compound  space group  theory  remark  estimated band gap [eV]
As2S3  R-3m  ML-r²SCAN+rVV10  -  0.84
TmAu3  Pmmn  ML-DFT-HSE06  4f levels left out  0.00